## MnNb12Al4Ga (space group Cmmm, orthorhombic)
ML-DFT (r2SCAN) results
Im ε_inter at ħω = 1.5 eV: 33

## Mg2NbZn5Rh3 (space group R-3m, rhombohedral)
ML-DFT (r2SCAN) results
Im ε_inter at ħω = 1.5 eV: 28

## Er2Ni3Zr5 (space group Ibam)
ML-DFT (r2SCAN) results
Im ε_inter at ħω = 1.5 eV: 27

## Sb2Pt7Al12 (space group P-6, hexagonal)
ML-DFT (r2SCAN) results
Im ε_inter at ħω = 1.5 eV: 25

## NiAgGa2 (space group P4/mmm, tetragonal)
ML-DFT (r2SCAN) results
Im ε_inter at ħω = 1.5 eV: 21

## BaMg6Ga2 (space group P4/mmm, tetragonal)
ML-DFT (r2SCAN) results
Im ε_inter at ħω = 1.5 eV: 35

## LiHf2Cd3Cu (space group P-3m1, trigonal)
ML-DFT (r2SCAN) results
Im ε_inter at ħω = 1.5 eV: 25

## Mg3PtPd2In3 (space group P-62m, hexagonal)
ML-DFT (r2SCAN) results
Im ε_inter at ħω = 1.5 eV: 24

## U4TiNb4 (space group I4/mmm, tetragonal)
ML-DFT (r2SCAN) results
Im ε_inter at ħω = 1.5 eV: 42

## Sc2CrC3 (space group Pbam, orthorhombic)
ML-DFT (r2SCAN) results
Im ε_inter at ħω = 1.5 eV: 17

## SnCo2Zn (space group P4/mmm, tetragonal)
ML-DFT (r2SCAN) results
Im ε_inter at ħω = 1.5 eV: 23

## SrRh2GeP (space group I4mm)
ML-DFT (r2SCAN) results
Im ε_inter at ħω = 1.5 eV: 18